# A fitted model's guesses for real and hypothetical materials

Task: estimate the ML-r2SCAN+rVV10 result for the AlScP(101) surface (P4/nmm, no. 129).
Answer: E_vac − EF 4.11 eV

Q: What does ML-RPBE give for the MgCe2Ge2(211) surface (P4/mbm, no. 127)?
A: The RPBE adsorption energy of CO is -1.46 eV.

Q: What does ML-r²SCAN give for Cr on top of BeTe(001)?
A: The interfacial energy is 2.15 J/m².

Task: estimate the ML-r2SCAN+rVV10 result for R-3m Bi3Se4(0001) on P63mc ZnS(0001)A [4H polytype] (remark: this method failed a lab check).
Answer: ideal work of separation (W_sep) 0.42 J/m²